Task: estimate the ML-r2SCAN meta-GGA result for amorphous Ti32Zr42Al26 (remark: a learned potential made the glass).
Answer: formation energy -0.11 eV atom⁻¹

Q: What does ML-r2SCAN+rVV10 give for amorphous ZrSiBaON (17.4 at.% Zr, 11.2 at.% Si, 10.1 at.% Ba, 49 at.% O and 12.3 at.% N) (remark: a learned potential made the glass)?
A: The formation energy is -2.99 eV atom⁻¹.

Q: What does ML-r2SCAN+rVV10 give for amorphous Si-Te-Se (40 at.% Te and 18 at.% Se, balance Si) (remark: a learned potential made the glass)?
A: The formation energy is -0.07 eV atom⁻¹.

Q: What does ML-r2SCAN+rVV10 give for amorphous S41Y38P21 oxide (remark: a learned potential made the glass)?
A: The formation energy is -2.77 eV atom⁻¹.

Q: What does ML-r2SCAN+rVV10 give for amorphous aluminum indium silicon zinc oxide (Al0.41In0.3Si0.21Zn0.08O1.565) (remark: a learned potential made the glass)?
A: The formation energy is -2.61 eV atom⁻¹.

Task: estimate the ML-r2SCAN meta-GGA result for Zr-Fe-P glass (39 at.% Fe and 18 at.% P, balance Zr) (remark: a learned potential made the glass).
Answer: formation energy -0.40 eV atom⁻¹

Q: What does ML-r2SCAN meta-GGA give for Zr-Ni-Fe glass (25 at.% Ni and 5 at.% Fe, balance Zr) (remark: a learned potential made the glass)?
A: The formation energy is -0.12 eV atom⁻¹.

Task: estimate the ML-r2SCAN+rVV10 result for amorphous Sb-Si-As (19 at.% Si and 4 at.% As, balance Sb) (remark: a learned potential made the glass).
Answer: formation energy 0.15 eV atom⁻¹